1. monoclinic K2MgGe (space group P2_1/m), temperature: 300: ML-r²SCAN mean κ_lat at 300 K with no phonon–isotope scattering (r2SCAN phonon BTE) 1.05 W/(m K)
2. cubic Ba6CeO8 (space group Fm-3m), at 300 kelvin: ML-r2SCAN+rVV10 lattice thermal conductivity κ_l in the absence of isotopic disorder 1.75 W/(m K)
3. tetragonal Rb2ZnSiSe4 (space group I-42m), temperature: 300: ML-r²SCAN mean κ_lat at 300 K with no phonon–isotope scattering (r2SCAN phonon BTE) 1.59 W/(m K)
4. monoclinic LaB3O6 (space group P2_1), at 300 kelvin: ML-r²SCAN lattice thermal conductivity κ_l in the absence of isotopic disorder 6.9 W/(m K)
5. rhombohedral TlZn3GaO6 (space group R3m): ML-r²SCAN mean κ_lat at 300 K with no phonon–isotope scattering (r2SCAN phonon BTE) 16.6 W/(m K)
6. monoclinic Sr2GeTcO6 (space group C2): ML-r²SCAN mean κ_lat at 300 K with no phonon–isotope scattering (r2SCAN phonon BTE) 4.5 W/(m K)
7. orthorhombic Mg3ZrO5 (space group Pmma): ML-r²SCAN mean κ_lat at 300 K with no phonon–isotope scattering (r2SCAN phonon BTE) 7.1 W/(m K)
8. orthorhombic RbCuCoO2 (space group Pbcn), at 300 kelvin: ML-r2SCAN+U lattice thermal conductivity κ_l in the absence of isotopic disorder 2.13 W/(m K)
9. LiHgZn2BS5 (space group P21/m): ML-r2SCAN+rVV10 mean κ_lat at 300 K with no phonon–isotope scattering (r2SCAN phonon BTE) 1.71 W/(m K)
10. monoclinic Cs3PaSn2S6 (space group C2/m): ML-r²SCAN mean κ_lat at 300 K with no phonon–isotope scattering (r2SCAN phonon BTE) 0.87 W/(m K)
11. BeAl2Se2Te2 (space group C2), at 300 K: ML-r²SCAN lattice thermal conductivity κ_l in the absence of isotopic disorder 12.2 W/(m K)
12. Cu2HgGeTeSeS2 (space group R3), at 300 K: ML-r²SCAN lattice thermal conductivity κ_l in the absence of isotopic disorder 1.30 W/(m K)
13. triclinic MgIn2VO6 (space group P1): ML-r²SCAN mean κ_lat at 300 K with no phonon–isotope scattering (r2SCAN phonon BTE) 7.4 W/(m K)
14. rhombohedral Be4PdO6 (space group R-3c), at 300 kelvin: ML-r²SCAN lattice thermal conductivity κ_l in the absence of isotopic disorder 47 W/(m K)
15. SiP2 (space group Pnma), at 300 K: ML-r2SCAN+rVV10 lattice thermal conductivity κ_l in the absence of isotopic disorder 39 W/(m K)
16. orthorhombic NaAlOS (space group Pmc2_1), at 300 kelvin: ML-r²SCAN lattice thermal conductivity κ_l in the absence of isotopic disorder 5.8 W/(m K)
17. rhombohedral Sr3Bi2Al2O3 (space group R32), at 300 kelvin: ML-r²SCAN lattice thermal conductivity κ_l in the absence of isotopic disorder 2.01 W/(m K)
18. Ag2Cs2SeS3 (space group P-1), at 300 K: ML-r²SCAN lattice thermal conductivity κ_l in the absence of isotopic disorder 0.42 W/(m K)
19. tetragonal Cd3O2F4 (space group P4_2/mnm), at 300 kelvin: ML-r2SCAN+U lattice thermal conductivity κ_l in the absence of isotopic disorder 2.90 W/(m K)
20. orthorhombic Rb15Ba10Al4Si3As21 (space group Pca2_1), at 300 kelvin: ML-r2SCAN+rVV10 lattice thermal conductivity κ_l in the absence of isotopic disorder 0.49 W/(m K)
21. monoclinic Sr6Ca9Ni10O25 (space group C2), at 300 kelvin: ML-r2SCAN+U lattice thermal conductivity κ_l in the absence of isotopic disorder 3.6 W/(m K)
22. monoclinic Y2HfO5 (space group C2/m), temperature: 300: ML-r²SCAN mean κ_lat at 300 K with no phonon–isotope scattering (r2SCAN phonon BTE) 3.8 W/(m K)
23. monoclinic ScAs3Se6 (space group P2_1/m), temperature: 300: ML-r2SCAN+rVV10 mean κ_lat at 300 K with no phonon–isotope scattering (r2SCAN phonon BTE) 1.12 W/(m K)
24. MnV2Se2S2 (space group C2/m), at 300 K: ML-r²SCAN lattice thermal conductivity κ_l in the absence of isotopic disorder 4.0 W/(m K)